Estimated by a model fitted to DFT

WSe2, +1 state of interstitially diffusing F, bulk 2H; ML-estimated HSE06; migration barrier: 1.76 eV
α-quartz SiO2, nearest-neighbour configuration of interstitial Cr and the P_O substitutional defect; surrogate HSE06 (remark: shallow levels aren't counted); transition level above valence band (0/-1): 6.13 eV
4H-SiC, O_Si-Fe_i complex; ML-HSE06 (remark: shallow levels aren't counted); +2/+1 ionization level above the VBM: 0.75 eV
MgO (Fm-3m), nearest-neighbour configuration of one C atom in place of a host Mg atom and a single K interstitial; surrogate HSE06; reaction energy gain for C_Mg(0) + K_i(+1) → C_Mg–K_i(+1): 0.86 eV
wurtzite AlN (P63mc), Sn_Al-H_i complex; surrogate HSE06; complex binding energy for total charge +2: -0.52 eV
Al2O3 (R-3c), Cr migration by the interstitial mechanism, corundum, charge 0; ML-r2SCAN; migration barrier: 2.64 eV
β-Ga2O3, Mg_Ga-Mo_Ga pair; surrogate HSE06 (remark: shallow levels aren't counted); thermodynamic charge transition level (+1/0) from the valence band: 2.45 eV
monoclinic HfO2, extra Li atom between lattice sites and a single Si atom replacing O on neighbouring sites; ML-predicted HSE06 (remark: shallow levels aren't counted); transition level for +3/+1 relative to the VBM: 2.67 eV
rutile SnO2 (P42/mnm), rhenium at a tin site beside substitutional calcium on the tin sublattice; ML-predicted HSE06 (remark: shallow levels aren't counted); ε(+1/0) − E_V: 2.48 eV
CaF2 (Fm-3m), Ba on Ca's site next to Re on Ca's site; ML-predicted HSE06; complex binding energy with E_F at mid-gap: 0.2 eV
bixbyite In2O3, Mo in place of one In atom paired with a S_O substitution; ML-estimated HSE06; binding energy (positive if they attract) (Mo_In(+3) + S_O(+4) → Mo_In–S_O(+7)): -3.21 eV
c-Si, complex of Ag in place of one Si atom and a Cr interstitial; ML-estimated HSE06 (remark: shallow levels aren't counted); +1/0 ionization level above the VBM: 0.41 eV
Hf0.5Zr0.5O2 in hafnia's polar orthorhombic form, with Hf and Zr in alternate (001) planes, nearest-neighbor pair of an extra, interstitial O atom and Ca replacing a Hf atom; ML-predicted HSE06 (remark: shallow levels aren't counted); transition level for 0/-2 relative to the VBM: 1.59 eV
zinc-blende InP (F-43m), nearest-neighbor pair of scandium replacing an indium atom and substitutional oxygen on the phosphorus sublattice; ML-estimated HSE06 (remark: shallow levels aren't counted); ε(+1/0) − E_V: 1.15 eV
wurtzite GaN (P63mc), vacancy of Ga next to a vacancy of Ga; surrogate HSE06 (remark: shallow levels aren't counted); transition level above valence band (-3/-4): 2.67 eV
Si2N2O (Cmc21), sulfur hopping via vacancies, orthorhombic, on N's site, paired with a vacancy of N, charge +4; ML-r2SCAN; long-range migration barrier: 3.45 eV
m-ZrO2, O interstitial beside a Ca atom occupying a Zr site; ML-estimated HSE06 (remark: shallow levels aren't counted); +1/0 thermodynamic level below the CBM: 4.37 eV
hafnon (HfSiO4), complex of Hf substituting for Si and Nb in place of one Hf atom; estimated HSE06; charge-conserving binding energy for Hf_Si(-2) + Nb_Hf(-1) → Hf_Si–Nb_Hf(-3): 0.78 eV
romarchite (SnO), Ga-on-Sn substitution adjacent to Nb occupying one Sn site; ML-HSE06; neutral binding energy: 0.68 eV
bulk 2H-WS2, vacancy on the W sublattice and the Cu interstitial side by side; ML-HSE06; binding energy of the complex formed via v_W(-2) + Cu_i(0) → v_W–Cu_i(-2): 2.25 eV
quartz-type GeO2, Se_O-Ta_Ge pair; surrogate HSE06 (remark: shallow levels aren't counted); depth of the +2/+1 level below the CBM: 4.51 eV
zinc-blende ZnS, substitutional carbon on the zinc sublattice next to a carbon atom at an interstitial site; ML-estimated HSE06; association energy for C_Zn(+2) + C_i(0) → C_Zn–C_i(+2): 2.32 eV
ZnTe (F-43m), C atom at an interstitial site in the -2 charge state, zinc-blende; ML-estimated r2SCAN; rate-limiting migration barrier: 0.83 eV
cubic Sc2O3 (Ia-3), complex of N at a site normally held by O and one Be atom in an interstitial position at nearest-neighbour separation; surrogate HSE06; complex binding energy, N_O(-1) + Be_i(0) → N_O–Be_i(-1): 0.46 eV